A Sb dopant on an O site in Li$_2$Pt(IO$_3$)$_6$ (P3, trigonal) was studied in ML-r2SCAN with HSE06 band edges (remark: further charges may be stable), where its (0/-1) thermodynamic transition level above the valence band edge equals 2.60 eV.

Within ML-r2SCAN with HSE06 band edges, a Mg dopant on an Al site in GaAlO$_3$ (Pna2$_1$, orthorhombic) (remark: further charges may be stable) is found to have a (0/-1) thermodynamic transition level above the valence band edge of 1.79 eV.

Within ML-HSE06, a C dopant on an O site in RbZn$_2$(HPO$_4$)(PO$_4$) (P$\bar{1}$, triclinic) (remark: further charges may be stable) is found to have a (0/-1) thermodynamic transition level above the valence band edge of 3.94 eV.

Within ML-r2SCAN+rVV10 with HSE06 band edges, P on O's site in MoO3 (P21/m) (remark: further charges may be stable) is found to have a (0/-1) thermodynamic transition level above the valence band edge of 2.66 eV.

Within ML-r2SCAN+rVV10 with HSE06 band edges, a N dopant on a Te site in CuGaTeSe (Cc, monoclinic) (remark: further charges may be stable) is found to have a (0/-1) thermodynamic transition level above the valence band edge of 0.02 eV.

A Sb dopant on a Se site in scandium(III) selenide (Sc$_2$Se$_3$) (C2/m, monoclinic) was studied in ML-DD-RSH-CAM (remark: further charges may be stable), where its (0/-1) thermodynamic transition level above the valence band edge equals 0.96 eV.

Within ML-DD-RSH-CAM, a Sr dopant on an Au site in AuPS$_4$ (P$\bar{1}$, triclinic) (remark: further charges may be stable) is found to have a (0/-1) thermodynamic transition level above the valence band edge of 1.11 eV.

Interstitial Se in YCuSe2 (C2/m) was studied in ML-HSE06 (remark: further charges may be stable), where its (0/-1) thermodynamic transition level above the valence band edge equals 1.51 eV.

A Mn monovacancy in Mn$_2$HfSe$_4$ (P2/m, monoclinic) was studied in ML-HSE06 (remark: further charges may be stable), where its (0/-1) thermodynamic transition level above the valence band edge equals 0.14 eV.

Substitutional N in tellurium (Te) (P3$_1$21, trigonal) was studied in ML-HSE06 (remark: further charges may be stable), where its (0/-1) thermodynamic transition level above the valence band edge equals 0.02 eV.

A Fe dopant on an Al site in dicalcium aluminate (Ca$_2$Al$_2$O$_5$) (Fmmm, orthorhombic) was studied in ML-r2SCAN with HSE06 band edges (remark: further charges may be stable), where its (0/-1) thermodynamic transition level above the valence band edge equals 3.75 eV.

Within ML-HSE06, Zn on the Sc site in ZnScInS$_3$ (Cmcm, orthorhombic) (remark: further charges may be stable) is found to have a (0/-1) thermodynamic transition level above the valence band edge of 0.15 eV.

Within ML-HSE06, an I dopant on a Te site in ordered ZnTe$_{0.5}$Se$_{0.5}$ (I$\bar{4}$2d, tetragonal) (remark: further charges may be stable) is found to have a (0/-1) thermodynamic transition level above the valence band edge of 2.41 eV.

Within ML-r2SCAN+rVV10 with HSE06 band edges, an Ir dopant on an In site in AgCd$_2$InS$_4$ (I$\bar{4}$2m, tetragonal) (remark: further charges may be stable) is found to have a (0/-1) thermodynamic transition level above the valence band edge of 1.63 eV.

Cs vacancy in CsCu3S2 (C2/m) was studied in ML-HSE06 (remark: further charges may be stable), where its (0/-1) thermodynamic transition level above the valence band edge equals 0.01 eV.

Within ML-DD-RSH-CAM, Li on Zn's site in ZnTl2S4 (I-4) (remark: further charges may be stable) is found to have a (0/-1) thermodynamic transition level above the valence band edge of 0.31 eV.